Machine-learning estimates, not calculations

{"compound": "β-Ga2O3", "space_group": "C2/m", "system": "P on O's site next to interstitial vanadium (V, which isn't a vacancy)", "method": "ML-predicted HSE06", "E_bind for (P_O-vanadiumᵢ)[+6] formed from P_O[+3] + vanadiumᵢ[+3] (energy released on pairing) [eV]": -1.55}
{"compound": "wurtzite BeO", "system": "B on Be's site next to Br on O's site", "method": "ML-HSE06", "remark": "shallow levels aren't counted", "-3/-4 level relative to the VBM [eV]": 9}
{"compound": "HfSiO4", "space_group": "I41/amd", "system": "1NN complex of La on the Si sublattice with a single F atom replacing O", "method": "ML-estimated HSE06", "remark": "shallow levels aren't counted", "location of ε(+3/+2) above the valence band edge [eV]": 0.05}
{"compound": "alpha-quartz SiO2", "space_group": "P3221", "system": "complex of C at an O site and a Li_i interstitial", "method": "ML-predicted HSE06", "remark": "shallow levels aren't counted", "transition level above valence band (0/-1) [eV]": 4.35}
{"compound": "alpha-Al2O3", "system": "Fe on Al's site next to O on Al's site", "method": "ML-estimated HSE06", "binding energy of the neutral pair [eV]": 0.84}
{"compound": "wurtzite GaN", "space_group": "P63mc", "system": "complex of a Fe_Ga substitution and an extra, interstitial chromium atom", "method": "surrogate HSE06", "charge-conserving binding energy for Fe_Ga(-1) + Cr_i(+1) → Fe_Ga–Cr_i(0) [eV]": 1.51}
{"compound": "C", "space_group": "Fd-3m", "system": "O at a C site next to a Cu_i interstitial", "method": "estimated HSE06", "complex binding energy for total charge 0 [eV]": 3.38}
{"compound": "zinc-blende BAs", "system": "extra C atom between lattice sites as a nearest neighbour of the Mg_B substitutional defect", "method": "ML-HSE06", "defect-pair binding energy for Mg_B(-1) + C_i(+2) → Mg_B–C_i(+1) [eV]": 1.58}